Learned estimates of DFT results for possibly hypothetical materials (not first-principles results):

tetragonal AgAl2Nb4Pt2Sc3 in P4/mmm; ML-DFT-r2SCAN; DOS(EF): 0.64 per eV per atom